Tb2O(SeO3)2 in P42/ncm was studied in ML-DFT-HSE06 (remark: 4f levels left out), where its estimated energy gap equals 4.67 eV. hexagonal AlCa3P3 in P6_3/m, hexagonal was studied in ML-DFT-HSE06, where its estimated energy gap equals 1.86 eV.